Machine-learning estimates for real and hypothetical materials (not simulated directly)

When CsBeVS₃ (Cmcm) is calculated with ML-DFT-r2SCAN, the E_f is -1.30 eV/atom.

When CrZn₂ (Fd3̄m) is calculated with ML-DFT-r2SCAN, the E_f is -0.01 eV/atom.

When a film of trinickel phosphide (110) [I4̄] on Na₄OI₂ (001) [I4/mmm] is calculated with ML-r2SCAN+rVV10 (remark: this method failed a lab check), the work of interfacial separation is 0.52 J m⁻².

When Ba₂ScNbO₆ (Fm3̄m) is calculated with ML-DFT-r2SCAN, the E_f is -3.45 eV/atom.